Mn5SnP3O15 in #167 / ML-r2SCAN meta-GGA / lattice contribution to the thermal conductivity at 300 K (directional average, single isotope per element, r2SCAN + BTE) 2.48 W/m-K